B5C2 (space group C2); ML-r2SCAN+rVV10, quasi-harmonic to first order; direction-averaged linear expansion coefficient αL(300 K) computed with the r2SCAN functional 2.4 ppm/°C
Pu2CuSi4IrRu4 (space group P-6); ML-DFT-r2SCAN; estimated bandgap energy 0.00 eV